Zr2Mn2CuAuIn2 [P-4m2, #115]
functional: ML-DFT-r2SCAN
LSPR quality factor −ε′/ε″ (λ = 633 nm): 0.03

IrPt4 [I4/m]
functional: ML-DFT-r2SCAN
LSPR quality factor −ε′/ε″ (λ = 633 nm): 1.04

BaCa2MgPt [P4/mmm, #123]
functional: ML-DFT-r2SCAN
LSPR quality factor −ε′/ε″ (λ = 633 nm): 0.32

Al2Zn6IrRh3Au4 [P-6m2, #187]
functional: ML-DFT-r2SCAN
LSPR quality factor −ε′/ε″ (λ = 633 nm): 0.33

Nb3Au [P4/nmm, #129]
functional: ML-DFT-r2SCAN
LSPR quality factor −ε′/ε″ (λ = 633 nm): 0.15

Sn4IrPt7 [P-3m1, #164]
functional: ML-DFT-r2SCAN
LSPR quality factor −ε′/ε″ (λ = 633 nm): 0.30

La3Au2Zn9 [Immm, #71]
functional: ML-DFT-r2SCAN
LSPR quality factor −ε′/ε″ (λ = 633 nm): 0.39

Mo2Mg [Pbcn, #60]
functional: ML-DFT-r2SCAN
LSPR quality factor −ε′/ε″ (λ = 633 nm): 0.04

La3YMn8Zn6Ga2 [C2, #5]
functional: ML-DFT-r2SCAN
LSPR quality factor −ε′/ε″ (λ = 633 nm): 0.13

Sr2Ag5Ga5 [Amm2, #38]
functional: ML-DFT-r2SCAN
LSPR quality factor −ε′/ε″ (λ = 633 nm): 0.29

Ti3Mo4 [C2/m, #12]
functional: ML-DFT-r2SCAN
LSPR quality factor −ε′/ε″ (λ = 633 nm): 0.09

Sr4Au3Ge [Pmm2]
functional: ML-DFT-r2SCAN
LSPR quality factor −ε′/ε″ (λ = 633 nm): 0.28

La2FeAl2 [C2/m]
functional: ML-DFT-r2SCAN
LSPR quality factor −ε′/ε″ (λ = 633 nm): 0.08

Sr3Pd2Ga9 [Immm, #71]
functional: ML-DFT-r2SCAN
LSPR quality factor −ε′/ε″ (λ = 633 nm): 0.18

TbMgPd4 [F-43m, #216]
functional: ML-DFT-r2SCAN
LSPR quality factor −ε′/ε″ (λ = 633 nm): 0.25

Ti6Bi4As [R3m, #160]
functional: ML-DFT-r2SCAN
LSPR quality factor −ε′/ε″ (λ = 633 nm): 0.00

Ca5Ni4Sn [P4/mmm, #123]
functional: ML-DFT-r2SCAN
LSPR quality factor −ε′/ε″ (λ = 633 nm): 0.72

Mg4InSn5 [P4/mmm, #123]
functional: ML-DFT-r2SCAN
LSPR quality factor −ε′/ε″ (λ = 633 nm): 1.22

V6TiSn [Pm-3, #200]
functional: ML-DFT-r2SCAN
LSPR quality factor −ε′/ε″ (λ = 633 nm): 0.07

MnAl5SnOs2 [P-6m2, #187]
functional: ML-DFT-r2SCAN
LSPR quality factor −ε′/ε″ (λ = 633 nm): 0.02

Y2Co2Al [C2/c, #15]
functional: ML-DFT-r2SCAN
LSPR quality factor −ε′/ε″ (λ = 633 nm): 0.13

Mg8PdSc2 [C2/m]
functional: ML-DFT-r2SCAN
LSPR quality factor −ε′/ε″ (λ = 633 nm): 0.65

MgPd2Ta2 [P4/mbm]
functional: ML-DFT-r2SCAN
LSPR quality factor −ε′/ε″ (λ = 633 nm): 0.10

Sr2Ni6Ag3Ge4P9 [Pmc2_1, #26]
functional: ML-DFT-r2SCAN
LSPR quality factor −ε′/ε″ (λ = 633 nm): 0.00